In place of calculations or measurements, all entries below give a machine-learned model's estimate of what the named method would yield. Some random noise has been added.

What does surrogate r2SCAN give for the film-substrate work of separation (including relaxation, with the impurity remaining on the surface where it is more stable) of the Rh(111)/fluorite-type ThO2(111) interface with 1.3e15 N atoms per square centimetre (remark: not checked against measurements)? 0.0 J/m2.
The predicted dopant segregation energy (positive if the dopant prefers the semiconductor interior to every interface site) for Ta2B (relaxed from COD 1511330) on Si(111) with an interstitial Pd atom at the interface (remark: an idealized interface), using surrogate r2SCAN, is -2.10 eV.
The binding energy of the added interstitial for a vacancy whose nearest neighbours include one Al in Si after capturing the Ti_i defect (remark: all defects neutral), according to surrogate HSE06, is about 2.1 eV.
[surrogate r2SCAN] The segregation energy (minimum dopant energy over interface sites minus its energy within the semiconductor) for an extra Cl atom between lattice sites at the interface of Si(001) with an overlayer of amorphous SiO1.22N0.52 (remark: an idealized interface; a learned potential made the glass) is -4.15 eV.
Result for an interface between Mo3Ge (A15) and Si(001) containing interstitial Zr (remark: an idealized interface), surrogate r2SCAN level, solute segregation energy (energy with the dopant at its preferred interface site less that with it in the semiconductor): -3.42 eV.
The short answer is that the surrogate r2SCAN segregation energy (negative when the best interface site is more stable than a site inside the semiconductor) for substitutional S on the Ge site at the Y/Ge(001) interface (remark: an idealized interface) is -4.5 eV.
With exchange and correlation described by surrogate HSE06, the interstitial trapping energy (energy before capture minus energy after, neutral charge states throughout) for one vanadium atom in an interstitial position attached to a cluster of three N substituted next to a vacancy in Ge (Fd-3m) is about 3.7 eV.
Entry for B occupying one Si site at the interface of Pt2Ge on Si(111) (remark: an idealized interface): surrogate r2SCAN segregation energy (minimum dopant energy over interface sites minus its energy within the semiconductor) = about -0.2 eV.
For the work of separation after relaxation of the interface between Ir(111) and Sr2TiO4(001) (K2NiF4 structure) containing an amount of S equivalent to 0.29 ML (remark: not checked against measurements), surrogate r2SCAN yields about 0.44 J/m2.
For a system consisting of the Mo(110)/β-gallia-type Ga2O3(100) interface with Mg at a dose of 1.0e15 cm^-2 (remark: this method failed a lab check: a work of adhesion's change between two substrates), the surrogate r2SCAN+rVV10 relaxed separation energy per unit area is about 1.8 J/m².
In the surrogate r2SCAN+rVV10 description of Ta(110) in contact with MoN(10-10) (δ-MoN structure) across an interface containing B at an areal density of 12.4 nm^-2 (remark: this method has passed no lab check, and failed one on pairs that react), the relaxed work of separation (cost per unit area of detaching the film, with the impurity on the more favourable face) is about 2.7 J/m².
Evaluating the defect-defect binding energy for the first-neighbour pair formed by the Ta-on-Ge substitution and a single Ba atom replacing Ge in germanium (remark: all defects neutral) with surrogate HSE06 gives 2.9 eV.
Density functional theory with surrogate r2SCAN+rVV10 puts the relaxed adhesion energy (work per area to split the interface, minimized over which surface keeps the impurity) for a layer of Al(111) on a substrate of MgB-ended aluminium diboride-type MgB2(10-14) with F at 10.7 atoms per nm² sandwiched between them (remark: this method has passed no lab check, and failed one on pairs that react) at 0.82 J/m².
This section concerns the Cu(111)/anti-anatase-type Mo2N(001) interface after the addition of S impurities at 1.2e15 cm⁻² (remark: this method has passed no lab check, and failed one on pairs that react), whose relaxed film-substrate work of separation in surrogate r2SCAN+rVV10 is about 1.6 J/m2.
The surrogate HSE06 value of the binding energy (energy released when two neutral defects form a neutral pair) for an extra vanadium atom between lattice sites as a nearest neighbour of As at a site normally held by O in anatase TiO2 is 2.95 eV.
Result for Mo at an interstitial site added to the S3V complex in Si (Fd-3m), surrogate HSE06 level, capture energy (drop in energy on adding one neutral interstitial to the neutral cluster): 1.47 eV.
